Rough figures, taken from calculations and perturbed at random

formula & space group & system & functional & remark & result \\
\hline
m-HfO2 & - & (Y_Hf + Ta_Hf) complex & approximate HSE06 & - & binding energy (> 0 is attractive) for (Ta_Hf–Y_Hf)⁰ formed from Ta_Hf⁺ + Y_Hf⁻ 0.19 eV \\
beta-Si3N4 & - & (Mg_Si + Ge_Si) complex & approximate HSE06 & - & binding energy (> 0 is attractive) for (Ge_Si–Mg_Si)⁰ formed from Ge_Si⁰ + Mg_Si⁰ -0.01 eV \\
monoclinic InGaZnO4 & P2/m, #10 & (Va_Ga + Si_Ga) complex, atomically ordered alloy & approximate HSE06 & Si_Ga–v_Ga can rearrange into a lower defect; v_Ga can rearrange into a lower defect & binding energy (> 0 is attractive) for (Si_Ga–Va_Ga)²⁻ formed from Si_Ga⁺ + Va_Ga³⁻ 1.42 eV \\
wurtzite AlN & P63mc, #186 & (Li_Al + Ga_Al) complex & approximate HSE06 & - & binding energy (> 0 is attractive) for (Ga_Al–Li_Al)⁺ formed from Ga_Al⁰ + Li_Al⁺ -0.05 eV \\
hexagonal BN & - & (Mg_B + C_N) complex & approximate HSE06 & C_N–Mg_B(-1) has rearranged away from the named sites; C_N–Mg_B(-2) has rearranged away from the named sites & trap level Et − Ev (2−/−) 3.14 eV \\
monoclinic ZrO2 & P21/c & Sr on Zr's site next to Y on Zr's site & approximate HSE06 & the host may rearrange around Sr_Zr–Y_Zr(-1) & trap level Et − Ev (3−/−) 1.83 eV \\
hexagonal La2O3 & P-3m1, #164 & (Va_O + Va_La) complex & approximate HSE06 & - & trap level Et − Ev (2−/−) 4.54 eV \\
β-Ga2O3 & - & (C_O + C_O) complex & approximate HSE06 & - & trap level Et − Ev (−/+) 2.97 eV \\
θ-Al2O3 & C2/m & F on O's site next to interstitial H & approximate HSE06 & - & binding energy (> 0 is attractive) for (F_O–H_i)²⁺ formed from F_O⁺ + H_i⁺ 0.08 eV \\
diamond cubic Si & Fd-3m, #227 & (H_i + Zn_Si) complex & approximate HSE06 & - & binding energy (> 0 is attractive) for (Zn_Si–H_i)⁰ formed from Zn_Si⁻ + H_i⁺ 1.75 eV \\
cubic GaP & - & (H_i + Va_P) complex & approximate HSE06 & v_P–H_i can rearrange into a lower defect; v_P can rearrange into a lower defect & binding energy (> 0 is attractive) for neutral defects 2.54 eV \\
zinc-blende ZnS & F-43m, #216 & (Va_Zn + Va_S) complex & approximate HSE06 & - & binding energy (> 0 is attractive) for (Va_S–Va_Zn)⁰ formed from Va_S²⁺ + Va_Zn²⁻ 2.45 eV \\
alpha-quartz GeO2 & P3121, #152 & (N_O + F_O) complex & approximate HSE06 & F_O–N_O(+1) has rearranged away from the named sites & binding energy (> 0 is attractive) for (F_O–N_O)⁺ formed from F_O⁺ + N_O⁰ 0.06 eV \\
cubic CdTe & - & (H_i + Ag_Cd) complex & approximate HSE06 & - & binding energy (> 0 is attractive) for neutral defects 2.15 eV \\
HfSiO4 & I41/amd & vacancy of O next to a vacancy of O & approximate HSE06 & - & trap level Et − Ev (3−/2−) 6.76 eV \\
α-quartz SiO2 & P3221 & C on O's site next to interstitial H & approximate HSE06 & - & trap depth Ec − Et (−/0) 2.93 eV \\